Machine-learning estimates, not calculations

| Formula | Theory | Work of separation [J/m²] |
|---|---|---|
| Pnma SrNbO3(100) on P6/mmm ScB2(0001) | ML-estimated r²SCAN+rVV10 | 3.65 |